{"formula": "ZnB2O4", "sg": "C2/c, No. 15", "xc": "ML-r2SCAN", "remark": "without LO-TO splitting", "maximum zone-center phonon frequency (no LO-TO splitting) [1/cm]": 1150}
{"formula": "CoRuO4", "sg": "P21/c", "xc": "ML-r2SCAN+U", "remark": "without LO-TO splitting", "maximum zone-center phonon frequency (no LO-TO splitting) [1/cm]": 747}
{"formula": "Ca5P8", "sg": "C2/m, No. 12", "xc": "ML-r2SCAN", "remark": "without LO-TO splitting", "maximum zone-center phonon frequency (no LO-TO splitting) [1/cm]": 464}
{"formula": "SnMgN2", "sg": "Fd-3m, No. 227", "xc": "ML-r2SCAN", "remark": "without LO-TO splitting", "maximum zone-center phonon frequency (no LO-TO splitting) [1/cm]": 614}
{"formula": "Zn15Hf16GeO48", "sg": "R3", "xc": "ML-r2SCANh", "remark": "without LO-TO splitting", "maximum zone-center phonon frequency (no LO-TO splitting) [1/cm]": 758}
{"formula": "TaLa2KO6", "sg": "C2/m, No. 12", "xc": "ML-HSE06", "remark": "without LO-TO splitting", "maximum zone-center phonon frequency (no LO-TO splitting) [1/cm]": 790}
{"formula": "CdNaCsS2", "sg": "P-1, No. 2", "xc": "ML-r2SCAN+rVV10", "remark": "without LO-TO splitting", "maximum zone-center phonon frequency (no LO-TO splitting) [1/cm]": 300}
{"formula": "Cu2GaAlO2S2", "sg": "C2", "xc": "ML-r2SCAN", "remark": "without LO-TO splitting", "maximum zone-center phonon frequency (no LO-TO splitting) [1/cm]": 685}
{"formula": "CaAg2GeTe4", "sg": "I-42m, No. 121", "xc": "ML-r2SCAN+rVV10", "remark": "without LO-TO splitting", "maximum zone-center phonon frequency (no LO-TO splitting) [1/cm]": 226}
{"formula": "Ga3Ca2Sr6N8", "sg": "C2/m, No. 12", "xc": "ML-r2SCAN", "remark": "without LO-TO splitting", "maximum zone-center phonon frequency (no LO-TO splitting) [1/cm]": 640}
{"formula": "InO(OH)", "sg": "Pnma", "xc": "ML-r2SCAN+U", "remark": "without LO-TO splitting", "maximum zone-center phonon frequency (no LO-TO splitting) [1/cm]": 2948}
{"formula": "Sn10As9P3O48", "sg": "Aem2", "xc": "ML-r2SCAN+U", "remark": "without LO-TO splitting", "maximum zone-center phonon frequency (no LO-TO splitting) [1/cm]": 1100}
{"formula": "AlSeF", "sg": "R3m, No. 160", "xc": "ML-r2SCAN+rVV10", "remark": "without LO-TO splitting", "maximum zone-center phonon frequency (no LO-TO splitting) [1/cm]": 622}
{"formula": "Y3MgAlSe7", "sg": "Pma2", "xc": "ML-r2SCAN", "remark": "without LO-TO splitting", "maximum zone-center phonon frequency (no LO-TO splitting) [1/cm]": 395}
{"formula": "MnCO5", "sg": "P1, No. 1", "xc": "ML-r2SCAN+U", "remark": "without LO-TO splitting", "maximum zone-center phonon frequency (no LO-TO splitting) [1/cm]": 1595}
{"formula": "Sn2TeSe2", "sg": "Pm, No. 6", "xc": "ML-r2SCAN+rVV10", "remark": "without LO-TO splitting", "maximum zone-center phonon frequency (no LO-TO splitting) [1/cm]": 199}